ML-DFT (r2SCAN) predicts that V₂NiRh₆ (space group Fmmm) has a shear modulus of 129 GPa.

ML-r2SCAN with HSE06 band edges gives an oxygen monovacancy in Li₃TaO₄ (space group Pmn2₁) (growth conditions most conducive to defect formation) (remark: further charges may be stable) an E_form (EF at midgap) of 1.21 eV.

ML-r2SCAN+rVV10 with HSE06 band edges predicts that an arsenic monovacancy in CdAs₂ (space group Pna2₁) (remark: further charges may be stable) has a (+/0) charge transition level above the VBM of 0.66 eV.

ML-r2SCAN+rVV10 gives CuAlTeSe (space group P1) a me* of 0.176 m_0.

ML-r2SCAN+rVV10 predicts that Cu(001) on LaOCl(001) (matlockite structure) (remark: this method failed a lab check) has a W_sep of 0.49 J m⁻².

ML-DFT (r2SCAN) gives the (001) surface of KAs3O7 (space group C2/m) an ionization energy of 6.07 eV.

ML-DFT (r2SCAN) predicts that the O–In exchange defect in Bi₂InO₄F (space group I-4m2) (charge: 0) has a total energy change on exchanging the positions of two nearby atoms of 7.85 eV.

ML-DFT (r2SCAN) gives Na₃Mg₇Zr₁₇N₁₅ (space group P4/mmm) a predicted band gap of 0.00 eV.

ML-r2SCAN+rVV10 gives ZnNbF6 (space group P-1) a predicted band gap of 0.73 eV.

ML-r2SCAN with HSE06 band edges predicts that a magnesium monovacancy in MgGa₂S₄ (space group P-42m) (growth conditions most conducive to defect formation) (remark: further charges may be stable) has an E_form (EF at midgap) of 1.57 eV.

ML-DFT (r2SCAN) gives YC2 on Si(001), with segregated Pt an interfacial energy of -0.11 J m⁻².

an ML model of the study of adsorption in HSE06 (starting from r2SCAN's structures) predicts that the (001) face of PbNi₇Ta₁₆O₄₈ (space group P-1) has a CO adsorption energy (HSE06) of -0.43 eV.

ML-DFT (r2SCAN) gives MgSnAs₂ (space group I-42d) an average linear thermal expansion coefficient at 300 K of 5.1 10⁻⁶/K.

ML-r2SCAN+rVV10 gives a neutral scandium monovacancy in Ba₂Sc₂Te₅ (space group C2/m) (Sc-rich) an E_f of 5.08 eV.

ML-DFT (r2SCAN) gives amorphous Zr75Si25 oxide (remark: a learned potential made the glass) a static dielectric constant of 17.3.

ML-r2SCAN and r2SCAN+rVV10 predicts that Li₂S (space group P3) has a total (electronic + ionic) dielectric constant of 8.3.

ML-DFT (r2SCAN) predicts that Sm3RhC3 (space group Cmcm) has a bare plasma frequency ωpl of 2.33 eV.

ML-DFT (r2SCAN) gives crystalline NbYC₂/a-Al₂O₃, with 4.5 O/nm² at the interface (remark: a learned potential made the glass; this method failed a lab check) an effective workfunction Φ_eff of 3.64 eV.

ML-RPBE gives the (131) face of Co₂NiPt₃ (space group Cmmm) a RPBE adsorption energy of S of -1.39 eV.

ML-r2SCAN+rVV10 with HSE06 band edges gives Mg on As's site in CdSnAsP (space group I212121) (in the growth that favours it most) (remark: further charges may be stable) an E_form (EF at midgap) of 1.72 eV.

ML-DFT (r2SCAN) gives a-Co₈₉B₆Ga₅ (remark: a learned potential made the glass; the modulus is about 15% above a fully relaxed glass's) an E of 152 GPa.

ML-r2SCAN+rVV10 gives a Sb (0001)/W-ended W₂B (001) stack (remark: this method failed a lab check) a W_sep of 2.12 J m⁻².

ML-r2SCAN with HSE06's shift gives melt-quenched amorphous 65.8ZrO₂–20.8Nb₂O₅–13.4Ta₂O₅ (mol%) (remark: a learned potential made the glass; this method failed a lab check) a predicted optical band gap Eg from the Tauc plot of 4.40 eV.

ML-HSE06 with spin–orbit coupling predicts that a ZnS₀.₅₆₂₅Se₀.₁₂₅Te₀.₃₁₂₅/Al₀.₁₂₅Ga₀.₈₇₅As heterostructure, (001) orientation, at the in-plane lattice constant of GaAs₀.₅P₀.₅ (remark: this method failed a lab check) has a ΔEc (Al₀.₁₂₅Ga₀.₈₇₅As relative to ZnS₀.₅₆₂₅Se₀.₁₂₅Te₀.₃₁₂₅) of -0.04 eV.

ML-r2SCAN+D4 gives La₅HfSn₂Bi₄ (space group Cmce) a shear modulus of 29.3 GPa.

ML-r2SCAN+rVV10 predicts that C14H18O4 (space group P21) has a predicted band gap of 3.77 eV.

ML-DFT (PBEsol) gives the (20-1) face of ScZr₆Rh₂ (space group C2/m) a work function Φ of 3.63 eV.

ML-hybrid DFT (HSE06) gives melt-quenched amorphous Sb₄₁Se₄₃Te₁₆ (remark: a learned potential made the glass) a predicted band gap excluding tail states of 1.60 eV.

ML-DFT (r2SCAN) gives a neutral P vacancy in Mg3ScP3 (space group P63/mmc) (P-rich) an E_f of 3.10 eV.

ML-r2SCAN+rVV10 gives Lu₂SeS₂ (space group Immm) an E_form of -2.25 eV/atom.

ML-GW (G0W0 from r2SCAN) predicts that ordered CsGaTe₁.₁₂₅Se₀.₃₇₅S₀.₅ (space group C2/m) has a predicted band gap of 3.11 eV.

ML-r2SCAN+D4 gives GaSiGe (space group R-3m) a shear modulus of 48.6 GPa.